These calculated values have been blurred a little, so none is exact

approximate HSE06 gives one O atom in an interstitial position and the C interstitial side by side in diamond cubic Si (Fd-3m) a transition level above valence band (+1/0) of 0.44 eV.
approximate HSE06 predicts that the nearest-neighbour pair of the Al-on-Ga substitution and a vacancy on the Ga sublattice in beta-Ga2O3 (C2/m) (remark: the host may rearrange around Al_Ga–v_Ga(-2); Al_Ga–v_Ga can rearrange into a lower defect) has a position of the -2/-3 level above the VBM of 2.14 eV.
approximate HSE06 gives Ga on Al's site next to a vacancy of Al in alpha-Al2O3 (remark: Ga_Al–v_Al(+1) can rearrange into a lower defect; Ga_Al–v_Al can rearrange into a lower defect) a (+1/0) level measured from the valence band maximum of 0.91 eV.
approximate HSE06 predicts that In on Sn's site next to In on Sn's site in rutile SnO2 has an energy of the +1/0 transition above the valence band top of -0.17 eV.
approximate HSE06 predicts that the V_Ga-V_N complex in wurtzite GaN (remark: a lower state of v_Ga–v_N(+2) may be missing) has an energy of the +3/+2 transition above the valence band top of 0.16 eV.
approximate HSE06 gives a nearest-neighbor pair of an O interstitial and a H_i interstitial in SiGe, ordered as zinc blende (the real alloy is random) a thermodynamic +1/-1 level above the valence band of 0.76 eV.
approximate HSE06 gives Si on the Ga site paired with a Si atom occupying a Ga site in cubic GaAs (remark: at or just beyond a band edge in HSE06) a +2/+1 level relative to the VBM of 1.61 eV.
approximate HSE06 predicts that Ga on the Cd sublattice next to an extra H atom between lattice sites in zinc-blende CdTe has a +2/0 level relative to the VBM of 0.59 eV.